Estimates for ideal, clean interfaces

orthorhombic AuSn4(010)/cubic RbCl(100) interface; ML-estimated r2SCAN+rVV10 (remark: this method failed a lab check: work of separation); ideal work of separation (W_sep) 0.3 J/m²
Fm-3m Cs2SnCl6(111) on P42/mnm GeO2(100); ML-estimated r2SCAN+rVV10; ideal work of separation (W_sep) 0.2 J/m²